Learned estimates of DFT results for real and hypothetical materials (not first-principles results)

ML-r²SCAN+rVV10 run on Cs4InI5 [R-3m] finished: estimated energy band gap = 3.20 eV
ML-r2SCAN meta-GGA run on La6In15Ga2CoC10 [R-3] finished: plasma frequency = 2.32 eV